Crystal  Symmetry  System  Functional  Remark  Result
W3Al4  R-3  -  ML-r2SCAN+rVV10  -  modulus of rigidity 82 GPa
Hf3SSe5  P31m, No. 157  (10-10) slab  ML-r2SCAN+rVV10  -  E_surf 0.75 J/m2
Mg2Mn5Zn2Si4P4O28  Pmm2, No. 25  -  ML-PBEsol+U  -  ε(0) 8.2
Sc3In2N5  C2221  Zr on Sc's site, in the growth that favours it most  ML-r2SCAN with HSE06 band edges  further charges may be stable  formation energy ΔE_f with the Fermi level at the center of the bandgap -0.40 eV
two-layer Sr2LiO2Ir2  -  -  ML-r2SCAN+rVV10  this method failed a lab check  interlayer separation energy 0.441 J/m2
largely disordered Cd3Al gate electrode on a-HfSiO4  -  -  ML-r²SCAN  a learned potential made the glass  unrelaxed work of adhesion 0.70 J/m2
BaSbBr  P21/m  -  ML-r2SCAN+rVV10  -  bulk modulus B_0 33.8 GPa
GaAs/AlGaP (Al content 6.25%) heterojunction on GaAs(001)  -  -  ML-HSE06 + SOC  this method failed a lab check  conduction-band edge of Al0.0625Ga0.9375P above that of GaAs 0.01 eV
InGaP2(001) [zincblende (100)] on top of TaRuSb(110)  -  -  ML-r2SCAN+rVV10 with HSE06 band edges  -  valence-band edge of InGaP2 above that of TaRuSb -0.33 eV
Na2PtO2(001)/ZnFe2O4(100) interface  -  -  ML-r2SCAN+rVV10  this method failed a lab check  work of interfacial separation 1.49 J/m2
film of Yb on β-Ga2O3(001)  -  -  ML-r2SCAN with HSE06 band edges  this method failed a lab check  φ_Bn -0.13 eV
TaNbOs8  C2  -  ML-r²SCAN  -  predicted energy gap 0.00 eV